{"compound": "SnMg3P2Se2", "space_group": "P3m1, trigonal", "method": "ML-r2SCAN+rVV10", "electron band mass [mₑ]": 0.193}
{"compound": "EuK3Si2O7", "space_group": "P63/mmc, hexagonal", "method": "ML-r2SCAN meta-GGA", "electron band mass [mₑ]": 10.4}